Estimated by a model fitted to DFT

| Crystal | Theory | Remark | Result |
|---|---|---|---|
| tetragonal MoB(001)/orthorhombic NiSi(111) interface | surrogate r²SCAN+rVV10 | - | interface separation energy 3.6 J m-2 |
| tetragonal Na4OI2(001)/monoclinic TiS3(001) interface | surrogate r²SCAN+rVV10 | - | interface separation energy 0.3 J m-2 |
| Pbcn V2C(110) on Pm-3m Ti3InN(110) | surrogate r²SCAN+rVV10 | - | interface separation energy 5.3 J m-2 |
| cubic Ti3AlC(100)/cubic FeNi3(111) interface | surrogate r²SCAN+rVV10 | - | interface separation energy 4.2 J m-2 |
| hexagonal Zr5Ge3(10-10)/tetragonal Gd2BiO2(001) interface | surrogate r²SCAN+rVV10 | - | interface separation energy 2.7 J m-2 |
| cubic LuPd(100)/trigonal ZrSe2(0001) interface | surrogate r²SCAN+rVV10 | this method failed a lab check: work of separation | interface separation energy 2.2 J m-2 |
| cubic BAs(100)/orthorhombic RuSb2(101) interface | surrogate r²SCAN+rVV10 | - | interface separation energy 1.7 J m-2 |
| Ir(111)/Mo2N(100) stack | surrogate r²SCAN+rVV10 | this method has passed no lab check, and failed one on pairs that react | work of interfacial separation per unit area 4.2 J m-2 |
| tetragonal PbClF(001)/cubic SrO(100) interface | surrogate r²SCAN+rVV10 | - | interface separation energy 0.3 J m-2 |
| cubic HfRu(100)/orthorhombic ScGe(111) interface | surrogate r²SCAN+rVV10 | - | interface separation energy 3.7 J m-2 |
| Im-3m Fe(110) on I41/amd TbVO4(100) | surrogate r²SCAN+rVV10 | this method failed a lab check: work of separation | interface separation energy 1.4 J m-2 |
| tetragonal Ca2ZnN2(001)/cubic ScF3(100) interface | surrogate r²SCAN+rVV10 | - | interface separation energy 0.4 J m-2 |
| tetragonal CoF2(100)/cubic GaN(100) interface | surrogate r²SCAN+rVV10 | - | interface separation energy 2.5 J m-2 |
| hexagonal SrPd5(10-10)/cubic LiZnN(100) interface | surrogate r²SCAN+rVV10 | this method failed a lab check: work of separation | interface separation energy 2.3 J m-2 |
| I-43d Y2C3(110) on P6/mmm ThIr5(10-10) | surrogate r²SCAN+rVV10 | - | interface separation energy 3.6 J m-2 |
| Fm-3m Cu(100) on P63/mcm Nb5N6(10-10) | surrogate r²SCAN+rVV10 | - | interface separation energy 3.4 J m-2 |
| tetragonal ThCl4(100)/rhombohedral RbSmSe2(0001) interface | surrogate r²SCAN+rVV10 | - | interface separation energy 0.3 J m-2 |
| hexagonal LiPd(10-10)/monoclinic Zn2V2O7(110) interface | surrogate r²SCAN+rVV10 | this method failed a lab check: work of separation | interface separation energy 1.3 J m-2 |
| hexagonal NbN(10-10)/cubic CoGa(111) interface | surrogate r²SCAN+rVV10 | - | interface separation energy 3 J m-2 |
| cubic LiTl(111)/cubic MgO(100) interface | surrogate r²SCAN+rVV10 | this method failed a lab check: work of separation | interface separation energy 0.7 J m-2 |
| tetragonal NbAs(001)/rhombohedral PdCoO2(01-15) interface | surrogate r²SCAN+rVV10 | - | interface separation energy 4 J m-2 |
| R-3m RbYS2(0001) on Fm-3m CrN(100) | surrogate r²SCAN+rVV10 | - | interface separation energy 0.3 J m-2 |
| P63/mmc Ti3Al(20-21) on P63/mmc Ti2InN(0001) | surrogate r²SCAN+rVV10 | - | interface separation energy 4.5 J m-2 |
| tetragonal ZrO2(100)/tetragonal PtS(101) interface | surrogate r²SCAN+rVV10 | - | interface separation energy 0.8 J m-2 |
| cubic PaIr3(100)/TiO2(100) [P4_2/mnm] interface | surrogate r²SCAN+rVV10 | this method failed a lab check: work of separation | interface separation energy 1.8 J m-2 |
| cubic GaAs(100)/tetragonal CaHCl(001) interface | surrogate r²SCAN+rVV10 | - | interface separation energy 0.4 J m-2 |
| cubic Na(110)/cubic GeTe(100) interface | surrogate r²SCAN+rVV10 | this method failed a lab check: work of separation | interface separation energy 0.8 J m-2 |
| cubic Pb(110)/monoclinic Pd5B2(201) interface | surrogate r²SCAN+rVV10 | - | interface separation energy 2.3 J m-2 |
| C2/m TaAs2(10-1) on Pnma PdGe(101) | surrogate r²SCAN+rVV10 | - | interface separation energy 2.2 J m-2 |
| rhombohedral Sr3V2O8(01-12)/rhombohedral KBrO3(11-20) interface | surrogate r²SCAN+rVV10 | - | interface separation energy 0.6 J m-2 |
| Au(001)/Al-terminated V2AlC(0001) stack | surrogate r²SCAN+rVV10 | this method has passed no lab check, and failed one on pairs that react | work of interfacial separation per unit area 3.2 J m-2 |
| orthorhombic CoB(110)/tetragonal Cu2ZnGeSe4(001) interface | surrogate r²SCAN+rVV10 | this method failed a lab check: work of separation | interface separation energy 1.6 J m-2 |